Approximate values from a learned model.

[ML-r2SCAN, quasi-harmonic to first order] Mg7Al3V6Ga3 (Imma): direction-averaged linear expansion coefficient αL(300 K) computed with the r2SCAN functional = 13.8 10⁻⁶/K
[ML-r2SCAN, quasi-harmonic to first order] Cr2YCsO8 (P-3m1): direction-averaged linear expansion coefficient αL(300 K) computed with the r2SCAN functional = 12.3 10⁻⁶/K
[ML-r2SCAN, quasi-harmonic to first order] AlCrZrGe (F-43m): direction-averaged linear expansion coefficient αL(300 K) computed with the r2SCAN functional = 14.6 10⁻⁶/K
[ML-r2SCAN, quasi-harmonic to first order] La12TiO20 (I23): direction-averaged linear expansion coefficient αL(300 K) computed with the r2SCAN functional = 10.9 10⁻⁶/K